a-Ta0.6Zr0.4O2.3/4H-SiC heterojunction
functional: ML-r²SCAN with hybrid band edges
remark: a learned potential made the glass; this method failed a lab check
ΔE_c (Ta0.6Zr0.4O2.3 relative to 4H-SiC): 0.33 eV

Fe22Ni5Au9 (I-4m2)
functional: ML-DFT-r2SCAN
incompressibility: 164 GPa

VNi6Ir2 (C2/m), (010) surface plane
functional: ML-DFT-r2SCAN
E_vac − E_F: 4.73 eV

Nb6NiZn (Pm-3)
functional: ML-DFT-r2SCAN
shear modulus μ: 74 GPa

Sr2Ru5O9 (P4/mmm), (001) surface
functional: ML-DFT-PBEsol
specific surface energy: 1.11 J m-2

Y8MgZr2In9Co2 (P4/mmm)
functional: ML-DFT-r2SCAN
formation energy: -0.48 eV atom⁻¹

monolayer WSi2N4 on ZrSiTe
functional: ML-r²SCAN+rVV10
unrelaxed separation energy per unit area: 0.29 J m-2

β-Ga2O3(100)/ScPd3 interface
functional: ML-DFT-r2SCAN
interface energy: -1.07 J m-2